the ErSi/SiGe(001) metal-semiconductor junction was studied in ML-r2SCAN, where its interfacial energy per unit area (γ_int) equals 0.9 J/m^2.
Within ML-r2SCAN, ScGa2 on Ge(111) is found to have an interfacial energy per unit area (γ_int) of 0.4 J/m^2.
Within ML-r2SCAN, the Nb₂AlC/CdTe(001) metal-semiconductor junction is found to have an interfacial energy per unit area (γ_int) of 0.5 J/m^2.
Within ML-r2SCAN, ScNi2 on O-terminated diamond(001) is found to have an interfacial energy per unit area (γ_int) of -4.7 J/m^2.
Within ML-r2SCAN, the K/AlGaN₂(101̄0) metal-semiconductor junction is found to have an interfacial energy per unit area (γ_int) of 1.6 J/m^2.
the VPt/InAs(110) metal-semiconductor junction was studied in ML-r2SCAN, where its interfacial energy per unit area (γ_int) equals 0.9 J/m^2.
Within ML-r2SCAN, the YSe/Si(110) metal-semiconductor junction, with interfacial Au is found to have an interfacial energy per unit area (γ_int) of 0.3 J/m^2.
Within ML-r2SCAN, the BeCu/Si(001) metal-semiconductor junction, with interfacial Pd is found to have an interfacial energy per unit area (γ_int) of 0.9 J/m^2.
Ru2Si on β-Ga2O3(001) was studied in ML-r2SCAN, where its interfacial energy per unit area (γ_int) equals 1.7 J/m^2.
Within ML-r2SCAN, Ir2P on Ge(111) is found to have an interfacial energy per unit area (γ_int) of 0.6 J/m^2.
Within ML-r2SCAN, TiH2 on Ga2AsSb(001) is found to have an interfacial energy per unit area (γ_int) of 1.0 J/m^2.
Within ML-r2SCAN, the ScNi/InGaP₂(110) metal-semiconductor junction is found to have an interfacial energy per unit area (γ_int) of -1.1 J/m^2.
ZrB12 on ZnSe(110) was studied in ML-r2SCAN, where its interfacial energy per unit area (γ_int) equals 1.7 J/m^2.
Ru on diamond(001) was studied in ML-r2SCAN, where its interfacial energy per unit area (γ_int) equals 4.3 J/m^2.
Within ML-r2SCAN, the ScP/AlN(0001) metal-semiconductor junction is found to have an interfacial energy per unit area (γ_int) of 2.0 J/m^2.
the HfB₂/O-terminated diamond(111) metal-semiconductor junction was studied in ML-r2SCAN, where its interfacial energy per unit area (γ_int) equals -5.3 J/m^2.
Within ML-r2SCAN, the TiC/GaP(110) metal-semiconductor junction is found to have an interfacial energy per unit area (γ_int) of 0.5 J/m^2.
Within ML-r2SCAN, the CoSi/InAs(110) metal-semiconductor junction is found to have an interfacial energy per unit area (γ_int) of 1.7 J/m^2.
the TiAl₂/GaAs(110) metal-semiconductor junction was studied in ML-r2SCAN, where its interfacial energy per unit area (γ_int) equals 1.0 J/m^2.
the VP/ZnO(101̄0) metal-semiconductor junction was studied in ML-r2SCAN, where its interfacial energy per unit area (γ_int) equals 1.1 J/m^2.
Ti2Cu3 on Ga2AsSb(110) was studied in ML-r2SCAN, where its interfacial energy per unit area (γ_int) equals 0.0 J/m^2.
Within ML-r2SCAN, the ZrNi₃/CdTe(001) metal-semiconductor junction is found to have an interfacial energy per unit area (γ_int) of 0.9 J/m^2.
Within ML-r2SCAN, the Ta₅As₄/SiGe(001) metal-semiconductor junction is found to have an interfacial energy per unit area (γ_int) of 1.2 J/m^2.
Within ML-r2SCAN, the Zr₃Ir/c-BN(001) metal-semiconductor junction is found to have an interfacial energy per unit area (γ_int) of 2.4 J/m^2.